Estimates for ideal, clean interfaces

ML-estimated r2SCAN+rVV10 predicts that Mo3Ge(110) [Pm-3n]/TbZn(100) [Pm-3m] has a work of separation of 3.8 J/m².